Approximate values from a learned model for materials that may not exist.

We ran ML-r2SCAN shifted to the HSE06 gap on Sr3ZrO5 [P4/mbm] and found that its Abbe number V_d is 37.7.

We ran ML-r2SCAN on Mo2Pt9Ga [P4/mmm] and found that its N(E_F) including spin-orbit coupling is 0.640 per eV per atom.

We ran ML-r2SCAN+rVV10 on hexagonal YCuO2 (10-10) with a hexagonal Be (0001) overlayer and found that its interface dipole is 1.68 eV.

When Ba4MnTa3O12 [Im-3m] is calculated with ML-r2SCAN, the magnetic ordering temperature in the mean-field approximation is 254 K.